Estimates for ideal, clean interfaces

With ML-estimated r2SCAN+rVV10, we obtain for TbAs(100) (Fm-3m) on K3OI(100) (Pm-3m) (remark: this method failed a lab check: work of separation) a work of separation of 1.05 J/m².
With ML-estimated r2SCAN+rVV10, we obtain for Al3Sc(111)/orthorhombic perovskite-type LaInO3(001) (remark: this method failed a lab check: a work of adhesion's change between two substrates) a work of separation of 2.16 J/m².
With ML-estimated r2SCAN+rVV10, we obtain for TiRe(100) (Pm-3m) on Mo5Si3(100) (I4/mcm) a work of separation of 5.76 J/m².
Calculations on Ac(111) (Fm-3m) on Cu3Ge(001) (Pmmn) with ML-estimated r2SCAN+rVV10 yield a work of separation of 2.4 J/m².
Calculations on AgMg(110)/TiSi2(111) (C49 type) with ML-estimated r2SCAN+rVV10 (remark: this method has passed no lab check, and failed one on pairs that react) yield a work of separation of 1.77 J/m².
Calculations on P6/mmm ThNi2(0001) on I4/mcm CsN3(110) with ML-estimated r2SCAN+rVV10 (remark: this method failed a lab check: work of separation) yield a work of separation of 0.31 J/m².
With ML-estimated r2SCAN+rVV10, we obtain for CuAlSe2(110) (I-42d) on Si3N4(10-10) (P31c) a work of separation of 1.84 J/m².
Calculations on DyH2(110) (Fm-3m) on HfN(100) (Fm-3m) with ML-estimated r2SCAN+rVV10 yield a work of separation of 1.62 J/m².
With ML-estimated r2SCAN+rVV10, we obtain for Th(110) (Fm-3m) on LiZn(100) (Fd-3m) a work of separation of 1.71 J/m².
With ML-estimated r2SCAN+rVV10, we obtain for Ta3B2(110) (P4/mbm) on NbAs2(10-1) (C2/m) a work of separation of 4.11 J/m².
With ML-estimated r2SCAN+rVV10, we obtain for Ce(001) on Ti-ended Ti2AlC(0001) (211 MAX structure) (remark: this method has passed no lab check, and failed one on pairs that react) a work of separation of 2.94 J/m².
With ML-estimated r2SCAN+rVV10, we obtain for IrSi(101) (Pnma) on SnS(100) (Pnma) (remark: this method failed a lab check: work of separation) a work of separation of 0.75 J/m².
With ML-estimated r2SCAN+rVV10, we obtain for Ru5Si3(100) (Pbam) on TaN(10-11) (P-6m2) a work of separation of 4.92 J/m².
With ML-estimated r2SCAN+rVV10, we obtain for CoAl(110) (Pm-3m) on Si2N2O(110) (Cmc21) (remark: this method failed a lab check: work of separation) a work of separation of 1.93 J/m².
Calculations on CaP(10-10) (P-62m) on La3TaO7(001) (Cmcm) with ML-estimated r2SCAN+rVV10 yield a work of separation of 1.45 J/m².
Calculations on TiRu(111) (Pm-3m) on C(111) (Fd-3m) with ML-estimated r2SCAN+rVV10 (remark: this method failed a lab check: work of separation) yield a work of separation of 6.15 J/m².
Calculations on Pm-3m LaZn(110) on Im-3m Fe(110) with ML-estimated r2SCAN+rVV10 yield a work of separation of 3.05 J/m².
With ML-estimated r2SCAN+rVV10, we obtain for Cu(100) (Fm-3m) on MoP(10-11) (P-6m2) a work of separation of 3.3 J/m².
With ML-estimated r2SCAN+rVV10, we obtain for Ca(100) (Fm-3m) on C(100) (Fd-3m) (remark: this method failed a lab check: work of separation) a work of separation of 3.48 J/m².
With ML-estimated r2SCAN+rVV10, we obtain for Fe3Al2Si4(010) (Cmcm) on Al(111) (Fm-3m) a work of separation of 2.37 J/m².
Calculations on Ag(111) (Fm-3m) on BeO2H2(001) (P212121) with ML-estimated r2SCAN+rVV10 (remark: this method failed a lab check: work of separation) yield a work of separation of 0.38 J/m².
Calculations on Tm(0001) (P63/mmc) on InTe(100) (Fm-3m) with ML-estimated r2SCAN+rVV10 yield a work of separation of 2.34 J/m².
With ML-estimated r2SCAN+rVV10, we obtain for Ta2C(01-11) (P-3m1) on NbC(100) (Fm-3m) a work of separation of 3.22 J/m².
Calculations on Ra(100) (Im-3m) on Ba4Sb2O(001) (I4/mmm) with ML-estimated r2SCAN+rVV10 (remark: this method failed a lab check: work of separation) yield a work of separation of 0.66 J/m².